A fitted model's guesses:

When glassy 92.5ZrO2–7.5Ta2O5 (mol%) is calculated with ML-r2SCAN+rVV10 (remark: a learned potential made the glass), the mass density is 5.96 g/cm^3.
When amorphous Hf58Lu25Si11La6 oxide is calculated with ML-r2SCAN+rVV10 (remark: a learned potential made the glass), the mass density is 8.46 g/cm^3.
We ran ML-DFT (r2SCAN) on melt-quenched amorphous Hf76Ga11B13 (remark: a learned potential made the glass) and found that its mass density is 12.80 g/cm^3.
We ran ML-r2SCAN+rVV10 on glassy 17.6In2O3–32.9SnO2–29.4ZnO–20WO3 (mol%) (remark: a learned potential made the glass) and found that its mass density is 6.63 g/cm^3.
We ran ML-r2SCAN+rVV10 on glassy 78.8HfO2–21.2Na2O (mol%) (remark: a learned potential made the glass) and found that its mass density is 7.58 g/cm^3.
We ran ML-r2SCAN+rVV10 on glassy 46.4MgO–19B2O3–34.5SiO2 (mol%) (remark: a learned potential made the glass) and found that its mass density is 2.52 g/cm^3.
We ran ML-r2SCAN+rVV10 on glassy Ag19Si3Se51S27 (remark: a learned potential made the glass) and found that its mass density is 4.71 g/cm^3.
We ran ML-r2SCAN+rVV10 on glassy Hf0.57Y0.26Al0.17O1.506N0.186 (remark: a learned potential made the glass) and found that its mass density is 7.59 g/cm^3.